Ti2Tc4Si5 (Ibam) by ML-DFT (r2SCAN) -> DOS at EF 0.521 per eV per atom
SrPb(PO4)2 (C2/m) by ML-DFT (r2SCAN) -> phonon contribution to the Helmholtz free energy (T = 50 K) 84.4 meV per atom
Al0.875Ga0.125P/In0.625Al0.375P on GaAs(001) by ML-HSE06 + spin-orbit coupling -> predicted energy gap of Al0.875Ga0.125P 1.86 eV
SrNi9In2 (P4/mmm) by ML-DFT (r2SCAN) -> N(EF) with SOC 0.80 per eV per atom
RaCaZnO3 (Cmcm) by ML-r2SCAN + spin-orbit coupling -> SOC-induced spin-splitting parameter α (conduction band) 0.0000 eV Å
SrTa4O11 (P6322), V_Sr^0 center, strontium chemical potential at its upper limit by ML-DFT (r2SCAN) -> net moment change -0.01 μ_B
PbTa2O6 (R-3m), T = 300 K by ML-DFT (r2SCAN) -> percentage of the inverse lifetime of heat-carrying phonons due to four-phonon collisions 18.6
Na4RhAuAs2 (C2/m) by ML-DFT (r2SCAN) -> predicted spin-orbit-corrected direct band-gap energy 0.43 eV
In3ZrTe (Cmcm) by ML-DFT (r2SCAN) -> Poisson's ratio ν 0.302
Sr2ZrAg4Ga3 (P-4m2) by ML-DFT (r2SCAN) -> negative of the ratio of the real to the imaginary part of the permittivity at 633 nm 0.48
MgZrGe3O9 (R-3) by ML-DFT (r2SCAN) -> V/N 10.12 Å3/atom
NaBaPaSe4 (I4mm) by ML-r2SCAN+rVV10 shifted to the HSE06 gap -> refractive index at 589 nm 2.87
FePt2Au2 (Immm) by ML-DFT (r2SCAN) -> S-wave velocity VS 1.58 km s⁻¹
Sc4RhZnGa2 (R-3m) by ML-DFT (r2SCAN) -> DOS at EF 0.456 per eV per atom
Ba3Ca2As2Te2 (R-3m) by ML-hybrid DFT (HSE06) -> predicted band gap including spin-orbit coupling 1.76 eV
Zn4TeSe2S (I-42m) by ML-DFT (r2SCAN) -> DOS-weighted average phonon frequency ωav 160 cm⁻¹
CaHI (P4/nmm) by ML-r2SCAN+rVV10 -> cohesive energy with SOC 3.23 eV/atom
NH4PO2 (P21/c) by ML-r2SCAN+rVV10 and r2SCAN -> hole-polaron mass m_pol 14.7 m_e
Nb2Ca8As (Immm) by ML-DFT (r2SCAN) -> calculated density 2.70 g/cm3
HfFeCo6 (P4/mmm) by ML-DFT (r2SCAN) -> spin polarisation P(EF) -69 %
CePtIn (Pnma) by ML-DFT (r2SCAN) -> bulk modulus B 91 GPa
SrIn2S4 (Fddd) by ML-r2SCAN+rVV10 and r2SCAN -> polaron binding energy Ep (holes) 66 meV
BaIr (Pm-3m) by ML-DFT (r2SCAN) -> real part of the dielectric function at 633 nm 5.7
Al3AsO6 (Pnma), at 300 K by ML-r2SCAN+U -> phononic part of the thermal conductivity 11.6 W/mK
Ca8AgTe4Au3O24 (P1) by ML-DFT (r2SCAN) -> electron polaron binding energy Ep 189 meV
ZnTe–Hg0.125Zn0.625Cd0.25S0.1875Te0.8125 heterointerface on a (001) In0.6875Ga0.3125P substrate by ML-HSE06 + spin-orbit coupling -> predicted energy gap of Hg0.125Zn0.625Cd0.25S0.1875Te0.8125 1.23 eV
CuInSnS4 (I-4), V_Cu^0 center by ML-DFT (r2SCAN) -> change in total cell magnetization due to one vacancy 0.000 μ_B
FeW3S6 (P6322) by ML-r2SCAN+rVV10 -> atomization energy per atom 5.65 eV/atom
MgAg2Ga2 (Pmmn) by ML-DFT (r2SCAN) -> dip position in the reflection spectrum 581 nm
NH4Al(CO3)(OH)2 (Pnma) by ML-hybrid DFT (HSE06) -> optical birefringence 0.062
V2RhCu (I4/mmm) by ML-DFT (r2SCAN) -> resistivity scaling figure of merit ρλ for the best axis 8.3 ×10⁻¹⁶ Ω m²
AlVO3 (P63/mmc) by ML-r2SCAN+U and HSE06 -> wavenumber of the highest-lying longitudinal polar phonon 835 cm⁻¹